Estimated by a model fitted to DFT

ML-HSE06 run on polar orthorhombic HfO2 (Pca2_1), P_O–W_Hf (remark: shallow levels aren't counted) finished: (5+/3+) charge transition level above the VBM = 1.95 eV